Approximate values from a learned model for real and hypothetical materials:

crystal & space group & theory & energy of formation [eV/atom] \\
\hline
Au$_{8}$FeGe$_{2}$ & C2/m & ML-r2SCAN meta-GGA & 0.1 \\